Neural-network predictions for materials that may not exist (not first-principles results):

According to ML-r²SCAN, Zr3As2P (Immm, #71) has an estimated band gap of 0.0 eV.

At the ML-r²SCAN+rVV10 level, MgCr2Te4 (Fd-3m, #227) shows an estimated band gap of 0.4 eV.

According to ML-r²SCAN, Ba3Mg4Ag4 (Immm) has an estimated band gap of 0.0 eV.

According to ML-r²SCAN, Sr7CaIn10GaAu3 (P3m1) has an estimated band gap of 0.0 eV.

According to ML-r²SCAN, Ca2YPd (P4/mmm, #123) has an estimated band gap of 0.0 eV.

At the ML-r²SCAN level, Fe2TeSe3 (Pm, #6) shows an estimated band gap of 0.0 eV.

According to ML-r²SCAN, Zr6MnCu5 (Immm, #71) has an estimated band gap of 0.0 eV.

At the ML-r²SCAN level, SrAgGaSn (Amm2, #38) shows an estimated band gap of 0.0 eV.

At the ML-r²SCAN+D4 level, LuNiAs (F-43m, #216) shows an estimated band gap of 0.4 eV.

At the ML-r²SCAN level, Mg3Ga2Ge2O10 (P-1, #2) shows an estimated band gap of 3.5 eV.

According to ML-r²SCAN, Hf9Ta11Rh12 (P-62m) has an estimated band gap of 0.0 eV.

According to ML-r²SCAN+rVV10, CuTe13Pb3N (R-3m, #166) has an estimated band gap of 0.0 eV.